Machine-learning estimates, not calculations

Within estimated HSE, Ga at the P position complexed with Ga at the P position in zinc blende InP (F-43m, no. 216) is found to have a complex binding energy (neutral defects, positive = bound) of 0.85 eV.
Within estimated HSE, Be on Al's site next to Be on La's site in rhombohedral LaAlO3 (R-3c) is found to have a complex binding energy (p-type limit, EF = Ev, positive = bound) of 0.53 eV.
Within ML-estimated HSE, Ge at the Hf position complexed with Ga at the Zr position in monoclinic HfZrO4 (Pc, no. 7) (ordered alloy structure) is found to have a complex binding energy (neutral defects, positive = bound) of 0.37 eV.
Within ML-HSE, N at a substitutional site complexed with Ag at a substitutional site in diamond cubic Si is found to have a complex binding energy (Ag(Si)^0 + N(Si)^+ -> (Ag(Si)-N(Si))^+, positive = bound) of 1.61 eV.
Cl on O's site next to W on Ga's site in beta-Ga2O3 (C2/m) was studied in ML-predicted HSE, where its complex binding energy (Cl(O)^+ + W(Ga)^0 -> (Cl(O)-W(Ga))^+, positive = bound) equals 0.01 eV.
Within ML-predicted HSE, P on Al's site next to a vacancy of O in alpha-Al2O3 (R-3c) is found to have a complex binding energy (neutral defects, positive = bound) of 1.51 eV.
Pt at the Si position complexed with In at the Si position in zinc blende SiC was studied in estimated HSE, where its complex binding energy (In(Si)^- + Pt(Si)^+ -> (In(Si)-Pt(Si))^0, positive = bound) equals 0.56 eV.
An interstitial Cl atom complexed with Ag at the B position in h-BN was studied in surrogate HSE, where its complex binding energy (Ag(B)^2- + Cl(i)^- -> (Ag(B)-Cl(i))^3-, positive = bound) equals 0.06 eV.
Ta at the Sr position complexed with P at the Ti position in tetragonal SrTiO3 was studied in ML-HSE, where its complex binding energy (EF = Ev + Eg/2, positive = bound) equals 0.23 eV.
An interstitial H atom complexed with W at the Ti position in anatase (TiO2) was studied in ML-predicted HSE, where its complex binding energy (neutral defects, positive = bound) equals 0.06 eV.
Ag on Ga's site next to interstitial Ni in wurtzite GaN (P63mc) was studied in ML-estimated HSE, where its complex binding energy (n-type limit, EF = Ec, positive = bound) equals 0.68 eV.
Within ML-predicted HSE, Ca on In's site next to a vacancy of In in CuAu-I ordered InGaAs2 (P-4m2) (an ordered alloy) is found to have a complex binding energy (neutral defects, positive = bound) of 0.77 eV.
Within ML-predicted HSE, an interstitial Ni atom complexed with Fe at the In position in bixbyite In2O3 (Ia-3, no. 206) is found to have a complex binding energy (EF = Ev + Eg/2, positive = bound) of 0.32 eV.
O on N's site next to O on N's site in wurtzite AlN (P63mc) was studied in ML-predicted HSE, where its complex binding energy (O(N)^- + O(N)^- -> (O(N)-O(N))^2-, positive = bound) equals 0.33 eV.
Within ML-estimated HSE, Ca on F's site next to Te on F's site in CaF2 (Fm-3m) is found to have a complex binding energy (Ca(F)^3+ + Te(F)^2+ -> (Ca(F)-Te(F))^5+, positive = bound) of 0.88 eV.
An interstitial Cu atom complexed with Nb at the Hf position in monoclinic HfO2 was studied in estimated HSE, where its complex binding energy (EF = Ev + Eg/2, positive = bound) equals 0 eV.